Q: What does ML-DFT-r2SCAN give for glassy Si–La–Ti–O–N (20.9 at.% Si, 16.7 at.% La, 1.2 at.% Ti, 45.3 at.% O and 15.9 at.% N) (remark: a learned potential made the glass)?
A: The ΔE$_f$ is -2.80 eV atom⁻¹.